# Learned estimates of DFT results for possibly hypothetical materials (not calculations)

ML-r²SCAN+rVV10 with HSE06 band edges run on ZrNCl monolayer in contact with Fe (110) (remark: this method failed a lab check) finished: electron Schottky barrier = 0.07 eV
ML-r2SCAN run on Th4NbC4 (I4/m), neutral thorium vacancy, Th-rich growth conditions finished: E_f = 4.02 eV